Surrogate-model predictions

Pm-3m RuAl(110) on C2/m Nb2Se(001) by estimated r2SCAN+rVV10 -> work of separation (WoS) 2.14 J m-2
Ti2GaN(0001)/RbLuO2(0001) junction by estimated r2SCAN+rVV10 (remark: this method failed a lab check: work of separation) -> work of separation (WoS) 0.48 J m-2
Fd-3m C(111) on I-42d CuAlS2(110) by estimated r2SCAN+rVV10 -> work of separation (WoS) 1.68 J m-2
BaAg5(0001)/Au(100) junction by estimated r2SCAN+rVV10 -> work of separation (WoS) 2.41 J m-2
PtGe(001)/MgGeN2(010) junction by estimated r2SCAN+rVV10 (remark: this method failed a lab check: work of separation) -> work of separation (WoS) 2.15 J m-2
GeS(100)/CsS(011) junction by estimated r2SCAN+rVV10 -> work of separation (WoS) 0.26 J m-2
Mo(100)/LaPd3(100) junction by estimated r2SCAN+rVV10 -> work of separation (WoS) 4.19 J m-2
Pm-3m YAg(100) on I4/mcm Ta5Si3(211) by estimated r2SCAN+rVV10 -> work of separation (WoS) 3.12 J m-2
Li2CN2(101)/AgYTe2(100) junction by estimated r2SCAN+rVV10 -> work of separation (WoS) 0.29 J m-2
Pm-3m HoHg(111) on Cmcm ZrSi(010) by estimated r2SCAN+rVV10 -> work of separation (WoS) 2.34 J m-2
Ta2O5(111) (B-type pentoxide structure)–Ru(0001) interface by estimated r2SCAN+rVV10 (remark: this method failed a lab check: a work of adhesion's change between two substrates) -> interfacial cleavage energy 1.54 J m-2
Nb3Te(100)/CaGeN2(110) junction by estimated r2SCAN+rVV10 (remark: this method failed a lab check: work of separation) -> work of separation (WoS) 3.09 J m-2
P63/mmc Tl(10-11) on Pnma Sr2Sn(001) by estimated r2SCAN+rVV10 (remark: this method failed a lab check: work of separation) -> work of separation (WoS) 0.99 J m-2
HoHg(111)/PbSe(100) junction by estimated r2SCAN+rVV10 (remark: this method failed a lab check: work of separation) -> work of separation (WoS) 1.84 J m-2
P-4m2 InGaSb2(112) [zincblende (110)] on Ima2 Ba2In2O5(100) by estimated r2SCAN+rVV10 -> work of separation (WoS) 1.95 J m-2
Sr2ZnN2(001)/SrCl2(110) junction by estimated r2SCAN+rVV10 -> work of separation (WoS) 0.5 J m-2